ML estimates for real and hypothetical materials (not calculations):

(Sc₂O₃)₀.₆₇(B₂O₃)₀.₃₃ glass by ML-r2SCAN+rVV10 (remark: a learned potential made the glass) -> ΔE_form -3.41 eV per atom
Bi₂TeSe₂ bilayer by ML-r2SCAN+rVV10 (remark: this method failed a lab check) -> energy per unit area required to separate the layers 0.291 J/m²
SrCa₃Mo₈O₂₈ (P2₁) by ML-r2SCAN -> enthalpy of formation -2.47 eV per atom
Nd₃CoGaS₇ (P6₃), one cobalt and one neodymium atom with their lattice sites swapped, charge: 0 by ML-r2SCAN -> energy required to interchange two atoms on nearby lattice sites 2.61 eV
Ag₂ZnSiS₄ (I4̄2m) by ML-r2SCAN+rVV10 -> enthalpy of formation -0.58 eV per atom
amorphous SiO2/HfO2 with an oxide layer of 75% Ac and 25% Dy by ML-r2SCAN (remark: a learned potential made the glass; this method failed a lab check; the HfO2 is largely crystalline) -> ΔV_th -0.550 V
β-Ga₀.₇₅Al₁.₂₅O₃/β-Ga₁.₂₅Al₀.₇₅O₃ heterojunction grown on β-Al₀.₂₅Ga₁.₇₅O₃(2̄01) by an ML model of a dielectric-dependent hybrid + SOC (remark: this method failed a lab check) -> E_v(β-Al₁.₂₅Ga₀.₇₅O₃) - E_v(β-Al₀.₇₅Ga₁.₂₅O₃) -0.16 eV
Th₈FSb₂ (Imma) by ML-r2SCAN -> ω_p 2.96 eV
AlAs0.5P0.5/In0.375Al0.625As on GaAs(001) by ML-HSE06 + SOC (remark: this method failed a lab check) -> E_c(In₀.₃₇₅Al₀.₆₂₅As) - E_c(AlAs₀.₅P₀.₅) 0.35 eV
P4/nmm WO3(001) on Fm-3m BaTe(100) by ML-r2SCAN+rVV10 with HSE06 band edges -> E_v(WO₃) - E_v(BaTe) -2.31 eV
gold (Fm3̄m), iridium dissolved at low concentration by ML-r2SCAN -> E_sol relative to the pure solute element 1.30 eV
ZrCl₂(0001)/TiO₂(110) [P4₂/mnm] heterointerface by ML-r2SCAN+rVV10 with HSE06 band edges -> E_v(ZrCl₂) - E_v(TiO₂) 2.92 eV